Machine-learning estimates, not calculations

Cd_W-Cd_W in 2H-S2W (P63/mmc, no. 194) was studied in estimated DFT-HSE06, where its pairing energy (energy cost of separating the pair) for (Cd_W-Cd_W)[0] formed from Cd_W[0] + Cd_W[0] equals 1.03 eV.
Within ML-DFT-HSE06, Cu_Ga-Be_i in monoclinic Ga2O3 is found to have a pairing energy (energy cost of separating the pair) for (Cu_Ga-Be_i)[+2] formed from Cu_Ga[0] + Be_i[+2] of 0.54 eV.
Within ML-predicted DFT-HSE06, Ga_Zr-S_O in HfO4Zr (Pc, no. 7) (an ordered alloy) is found to have a pairing energy (energy cost of separating the pair) for (Ga_Zr-S_O)[+7] formed from Ga_Zr[+1] + S_O[+6] of 2.9 eV.
V_Ge-N_i in Ge was studied in ML-predicted DFT-HSE06, where its pairing energy (energy cost of separating the pair) for n-type limit, E_F = E_c equals 1.57 eV.
Te_N-Na_i in GaN was studied in estimated DFT-HSE06, where its pairing energy (energy cost of separating the pair) for (Te_N-Na_i)[+2] formed from Te_N[+1] + Na_i[+1] equals -0.2 eV.
Within ML-estimated DFT-HSE06, Ti_B-V_B in hexagonal BN is found to have a pairing energy (energy cost of separating the pair) for (Ti_B-V_B)[−1] formed from Ti_B[0] + V_B[−1] of 3.24 eV.
F_As-Te_As in CuAu-I ordered As2GaIn (an ordered alloy) was studied in ML-DFT-HSE06, where its pairing energy (energy cost of separating the pair) for n-type limit, E_F = E_c equals 0.52 eV.
Hf_Zr-Sn_Zr in monoclinic O2Zr was studied in ML-DFT-HSE06, where its pairing energy (energy cost of separating the pair) for (Hf_Zr-Sn_Zr)[0] formed from Hf_Zr[0] + Sn_Zr[0] equals 0 eV.
Within ML-estimated DFT-HSE06, C_Si-In_Si in 4H-CSi is found to have a pairing energy (energy cost of separating the pair) for neutral defects of 0.52 eV.
Within ML-DFT-HSE06, Ag on Si's site next to interstitial Cr in diamond cubic Si (Fd-3m) is found to have a pairing energy (energy cost of separating the pair) for neutral defects of 1.76 eV.
Within surrogate DFT-HSE06, N_O-Li_i in cubic O3Y2 is found to have a pairing energy (energy cost of separating the pair) for (N_O-Li_i)[0] formed from N_O[−1] + Li_i[+1] of 0.58 eV.
N_O-H_i in alpha-OSn (P4/nmm, no. 129) was studied in ML-DFT-HSE06, where its pairing energy (energy cost of separating the pair) for p-type limit, E_F = E_v equals 1 eV.